- 4H-SiC covered by a-Al0.9Zr0.1O1.55: ML-r²SCAN with hybrid band edges (remark: a learned potential made the glass; this method failed a lab check) conduction-band offset ΔEc (Al0.9Zr0.1O1.55 relative to 4H-SiC) 1.2 eV